Estimated by a model fitted to DFT

When a magnesium–germanium defect pair (Mg_Al–Ge_Al) in theta-aluminium oxide is calculated with ML-HSE, the E_bind ((Ge_Al-Mg_Al)^{+} formed from Ge_Al^{+} + Mg_Al^{0}, positive means attraction) is 0.13 eV.
When S on O's site next to interstitial Ge in α-quartz GeO2 (space group P3121) is calculated with ML-HSE, the E_bind (n-type limit, EF = Ec, positive means attraction) is 0.81 eV.
We ran estimated HSE on Zn on Si's site next to interstitial vanadium (V, which isn't a vacancy) in diamond cubic Si (space group Fd-3m) and found that its E_bind ((Zn_Si-vanadium_i)^{+} formed from Zn_Si^{-} + vanadium_i^{2+}, positive means attraction) is 1.96 eV.
When interstitial sulfur diffusion in monoclinic hafnium dioxide (q = 0) is calculated with estimated r²SCAN, the migration barrier is 1.78 eV.
We ran surrogate HSE on a tungsten–sodium defect pair (W_Hf–Na_Zr) in monoclinic ordered Hf0.5Zr0.5O2 (space group Pc) (ordered alloy) and found that its E_bind ((Na_Zr-W_Hf)^{4-} formed from Na_Zr^{3-} + W_Hf^{-}, positive means attraction) is -0.25 eV.
When Al on Zr's site next to Si on Zr's site in monoclinic ZrO2 (space group P21/c) is calculated with estimated HSE (remark: shallow levels aren't counted), the transition level (3−/−) above Ev is 5.05 eV.
We ran ML-estimated HSE on an iron–titanium defect pair (Fe_i–Ti_Si) in 4H-carborundum and found that its E_bind ((Ti_Si-Fe_i)^{0} formed from Ti_Si^{0} + Fe_i^{0}, positive means attraction) is 0.69 eV.
When a boron–aluminum defect pair (B_Si–Al_Si) in zircon-type hafnium orthosilicate is calculated with ML-estimated HSE (remark: shallow levels aren't counted), the double acceptor level (2−/−) above Ev is 1.69 eV.
We ran ML-HSE on a chlorine–manganese defect pair (Cl_i–Mn_Ga) in alpha-gallium(III) nitride (remark: shallow levels aren't counted) and found that its acceptor level (−/0) above Ev is 2.7 eV.
We ran estimated HSE on a rhenium–potassium defect pair (Re_Mo–K_Mo) in molybdenite (molybdenum(IV) sulfide) (space group P63/mmc) and found that its E_bind ((K_Mo-Re_Mo)^{2-} formed from K_Mo^{3-} + Re_Mo^{+}, positive means attraction) is 1.36 eV.
We ran ML-estimated HSE on a sulfur–calcium defect pair (S_O–Ca_Sn) in rutile stannic oxide (space group P42/mnm) and found that its E_bind ((Ca_Sn-S_O)^{0} formed from Ca_Sn^{2-} + S_O^{2+}, positive means attraction) is 2.3 eV.
We ran ML-HSE on a nickel–tungsten defect pair (Ni_i–W_Ga) in beta-gallia and found that its E_bind (neutral pair from neutral constituents, positive means attraction) is 0.4 eV.